Compound, Space group, Method, Absolute value of the hydrostatic piezoelectric modulus dh [pC/N]
MgZn3S4, Pmn21, ML-r2SCAN+rVV10 and r2SCAN, 0.33
MgRaO2, "P3121, No. 152", ML-r2SCAN+U and HSE06, 0.07
NH4RbBeBr4, "Pna21, No. 33", ML-r²SCAN, 3.86
Rb10Zn3Cu2Sn5, P3, ML-r²SCAN, 2.14
Al2AuCuTe4, "I-4, No. 82", ML-r2SCAN+rVV10 and r2SCAN, 0.01
FeZrAsO6, P312, ML-r2SCAN+U and HSE06, 0.16
Al2Cd2O5, "Cc, No. 9", ML-r²SCAN, 2.32
ordered Mg0.5Zn0.5Te0.5S0.5, "P3m1, No. 156", ML-r2SCAN+rVV10 and r2SCAN, 1.05